Na4HgO3 (Cc, no. 9) by ML-r²SCAN+U shifted to the HSE06 gap => refractive index at 589 nm 1.91
Rb3Cd2F7 (I4/mmm) by ML-r²SCAN shifted to the HSE06 gap => refractive index at 589 nm 1.48